These calculated values have been blurred a little, so none is exact.

Applied to a rhombohedral Bi3Se4(0001)/rhombohedral MoS2(0001) stack (remark: this method failed a lab check: a barrier's change between two metals on one substrate), approximate r2SCAN+rVV10 with HSE06 band edges gives the n-SBH as 0.3 eV.
The value we adopt for the approximate r2SCAN+rVV10 with HSE06 band edges n-SBH of the TiN(001)–Zr-terminated CaZrO3(010) (orthorhombic perovskite type) interface is about 1.3 eV.
The approximate r2SCAN+rVV10 with HSE06 band edges n-SBH for a tetragonal Y2BiO2(103)/rhombohedral Ba3Nb2O8(01-12) stack (remark: this method failed a lab check: a barrier's change between two metals on one substrate) is about 1.6 eV.
In this work, the n-SBH for ErSb on β-Ga2O3(-201) (remark: this method failed its lab check; 4f levels left out) at the approximate r2SCAN with HSE06 band edges level is about -0.3 eV.
We consider the Au(111)–SiO2(0001) (quartz structure) interface, for which the approximate r2SCAN+rVV10 with HSE06 band edges n-SBH is 3.14 eV.
For NbRh on InAlP2(001) (remark: this method failed its lab check), the approximate r2SCAN with HSE06 band edges n-SBH is about 0.7 eV.
For VNi3 on c-BN(110) (remark: this method failed its lab check), the n-SBH expected from approximate r2SCAN with HSE06 band edges is about 2.94 eV.
Applied to GdB2 on α-Ga2O3(0001) (remark: this method failed its lab check; 4f levels left out), approximate r2SCAN with HSE06 band edges gives the n-SBH as 0.10 eV.
Approximate r2SCAN+rVV10 with HSE06 band edges n-SBH for the Ir(001)–ZnGa2O4(001) (spinel type) interface: about 1.7 eV.
According to approximate r2SCAN+rVV10 with HSE06 band edges, the n-SBH for Pm-3m SrMg(111) on P-3m1 La2O3(0001) (remark: this method failed a lab check: a barrier's change between two metals on one substrate) equals 0.99 eV.
Checked the approximate r2SCAN+rVV10 with HSE06 band edges n-SBH for a cubic NbIr3(100)/trigonal SrZn2P2(10-11) stack (remark: this method failed a lab check: a barrier's change between two metals on one substrate) and got about 0.69 eV.
System: Pmmn CuTe(001) on I41/amd TiO2(112) (remark: this method failed a lab check: a barrier's change between two metals on one substrate); functional: approximate r2SCAN+rVV10 with HSE06 band edges; n-SBH: 0.51 eV.
If you need the n-SBH for Au3Cu on GaN(0001) (remark: this method failed its lab check), approximate r2SCAN with HSE06 band edges gives 1.02 eV.
The value we adopt for the approximate r2SCAN with HSE06 band edges n-SBH of Rh3Se8 on InGaAs2(001) (remark: this method failed its lab check) is -0.43 eV.
